- Ba6Bi3Fe3O18W (No. 99): ML-r²SCAN+U single-crystal elastic constant C11 202 GPa